According to ML-r²SCAN, Bi2 La1 Li1 (P4/nmm, tetragonal) has a bulk modulus B of 44 GPa.

According to ML-r²SCAN, Te8 V4 W1 (P6$_{3}$/mmc, hexagonal) has a bulk modulus B of 51 GPa.

At the ML-r2SCAN+U level, BaLaTaVO6 (Pc) shows a bulk modulus B of 153 GPa.

According to ML-r²SCAN, Au1 Bi2 Zr1 (P4/nmm, tetragonal) has a bulk modulus B of 73 GPa.